Estimates from a network trained on simulations for real and hypothetical materials.

Formula, Space group, Functional, Result
intermetallic CuBe4In, F-43m, ML-PBEsol, bulk resistivity at room temperature 11 μΩ cm
C15H18ClNO2, P-1, ML-r2SCAN, ΔEf -0.2 eV per atom